Machine-learning estimates, not calculations

Calculations on P on O's site next to interstitial Cu in bixbyite Y2O3 with ML-predicted HSE06 (remark: shallow levels aren't counted) yield a +1/0 level relative to the VBM of 2.51 eV.
Calculations on a Ti atom occupying a C site beside Cl substituting for Si in 4H-SiC [P63mc] with ML-HSE06 (remark: shallow levels aren't counted) yield a location of ε(+2/+1) above the valence band edge of 1.23 eV.
With ML-HSE06, we obtain for Ge replacing a C atom next to a Sb_C substitution in C [Fd-3m] (remark: shallow levels aren't counted) an energy of the +2/+1 transition above the valence band top of 0.11 eV.
Calculations on a Cr_i interstitial beside Sc replacing a Hf atom in monoclinic HfO2 with surrogate HSE06 (remark: shallow levels aren't counted) yield a transition level above valence band (-2/-3) of 5.68 eV.
With surrogate HSE06, we obtain for Mn at an Al site paired with a Mn_Al substitution in 2H-AlN (remark: shallow levels aren't counted) a transition level for 0/-1 relative to the VBM of 2.37 eV.
Calculations on substitutional Ba on the Hf sublattice next to Ga in place of one Hf atom in HfZrO4 [Pc] (an ordered alloy) with ML-predicted HSE06 (remark: shallow levels aren't counted) yield a (-1/-3) level measured from the valence band maximum of 2.04 eV.
Calculations on the 1NN complex of the Te_O substitutional defect with substitutional Mg on the La site in hexagonal La2O3 with surrogate HSE06 (remark: shallow levels aren't counted) yield a transition level above valence band (+5/+3) of 1.02 eV.
Calculations on the 1NN complex of Ge occupying one B site with one Hf atom in place of a host B atom in cubic BAs [F-43m] with ML-predicted HSE06 (remark: shallow levels aren't counted) yield a transition level above valence band (+1/0) of 1.8 eV.
Calculations on an extra, interstitial Mn atom beside N replacing a Si atom in diamond cubic Si [Fd-3m] with ML-predicted HSE06 (remark: shallow levels aren't counted) yield a ε(+1/0) referenced to the valence band edge of 0.54 eV.
With surrogate HSE06, we obtain for Ti at a site normally held by Ga and a single Cd atom replacing Ga side by side in wurtzite GaN (remark: shallow levels aren't counted) a thermodynamic charge transition level (+1/0) from the valence band of 0.06 eV.
With ML-estimated HSE06, we obtain for substitutional Fe on the Zr site and a single F atom replacing O on neighbouring sites in monoclinic ZrO2 (remark: shallow levels aren't counted) a 0/-1 level, VBM-referenced of 3.04 eV.
Calculations on an oxygen vacancy paired with a carbon atom at an interstitial site in periclase (MgO) with ML-estimated HSE06 (remark: shallow levels aren't counted) yield a thermodynamic charge transition level (+2/+1) from the valence band of 2.92 eV.
With ML-estimated HSE06, we obtain for a complex of fluorine at an oxygen site and a beryllium interstitial in alpha-quartz SiO2 (remark: shallow levels aren't counted) a E(+1/-1) − E_VBM of 6.55 eV.
With ML-predicted HSE06 hybrid DFT, we obtain for an interstitial vanadium atom paired with an interstitial vanadium atom in zinc-blende InP (remark: shallow levels aren't counted) an E(+2/+1) - E_VBM of 0.85 eV.
With surrogate HSE06, we obtain for the Be_Ga-Br_O complex in β-Ga2O3 (remark: shallow levels aren't counted) a +1/0 thermodynamic level (from VBM) of 0.71 eV.
Calculations on the 1NN complex of an interstitial Ni atom with an extra Mn atom between lattice sites in ceria (CeO2) [Fm-3m] with estimated HSE06 (remark: shallow levels aren't counted) yield a transition level above valence band (+3/+2) of 2.14 eV.